# ML estimates for materials that may not exist

ML-r2SCAN meta-GGA predicts that SrMn₂AsP [I4mm] (temp. 300 K) has a 90% thermal conductivity accumulation frequency of 156 cm⁻¹.
ML-r2SCAN+rVV10 shifted to the HSE06 gap gives Rb2PuSc2S6 [C2/m] a lowest photon energy with direct absorption coefficient α_dir ≥ 10 μm⁻¹ of 2.9 eV.
ML-r2SCAN+U gives Mn₃ZrO₈ [P6₃mc] (temp. 300 K) a percentage of lattice thermal conductivity from wave-like tunnelling of 2.
ML-r2SCAN meta-GGA gives SrScO(VO₄) [C2/c] (temp. 300 K) a median free path of the heat carriers of 4 nm.
ML-r2SCAN shifted to the HSE06 gap gives Ba₅CuO₆ [C2/m] a direct absorption coefficient at 589 nm of 0 per μm.
ML-r2SCAN+rVV10 gives CuBeGaSe₃ [C222₁] a vibrational contribution to the free energy at 50 K of 39 meV/atom.
ML-HSE06 with spin–orbit coupling predicts that the InGaAs (In fraction 0.25)/SiGe (Ge fraction 0.96875) interface grown on Ge(110) has an estimated band gap of Si₀.₀₃₁₂₅Ge₀.₉₆₈₇₅ of 0.7 eV.
ML-r2SCAN meta-GGA predicts that Ga₂FePtBi₂ [I4̄2d] has a 11 component of the elastic stiffness tensor in Voigt notation of 124 GPa.